Machine-learning estimates, not calculations

crystal, space group, system, method, remark, result
monoclinic HfO₂, P2₁/c, defect pair of a lanthanum substitutional on hafnium and the vanadium interstitial, ML-HSE06, shallow levels aren't counted, transition level above valence band (+1/0) 3.47 eV
2H-WS2, P63/mmc, N on S's site next to Ti on W's site, ML-HSE06, -, binding energy (positive if they attract) (N_S(-1) + Ti_W(-2) → N_S–Ti_W(-3)) -1.1 eV